| compound | symmetry | theory | G [GPa] |
|---|---|---|---|
| Ca7Ag2Au2 | Imm2 | ML-DFT-r2SCAN | 12.8 |
| triclinic TcSi23O44(BO3) | No. 1 | ML-DFT-r2SCAN | 32.7 |
| orthorhombic Sr2Ca3C3As2 | No. 62 | ML-DFT-r2SCAN | 29.2 |
| trigonal Fe21Ge4BSe3 | No. 164 | ML-DFT-r2SCAN | 39.2 |
| V3AlNi2C | Fd-3m | ML-DFT-PBEsol | 123 |
| trigonal Li21Al8Ag3P16 | No. 164 | ML-DFT-r2SCAN | 41.7 |
| orthorhombic BaLaMgRu3 | No. 31 | ML-DFT-r2SCAN | 21.7 |
| tetragonal Pb(SeF)Br | No. 119 | ML-r2SCAN+rVV10 | 14.2 |
| triclinic SrBi2O4 | No. 1 | ML-r2SCAN+U | 16.2 |
| monoclinic MgZr3V2O8F8 | No. 8 | ML-DFT-r2SCAN | 40.6 |
| rhombohedral Sr7GeBi14S31 | No. 155 | ML-r2SCAN+rVV10 | 19.7 |
| orthorhombic Sr2O(O3) | No. 63 | ML-DFT-r2SCAN | 36.3 |
| triclinic Sc17Ir6ReO36 | No. 1 | ML-DFT-r2SCAN | 67 |
| tetragonal CoNi6Sb | No. 123 | ML-DFT-r2SCAN | 85 |
| tetragonal Li2RaP2 | No. 139 | ML-DFT-PBEsol | 29.9 |
| CaY2MgBi2Pd | P1 | ML-DFT-r2SCAN | 29.9 |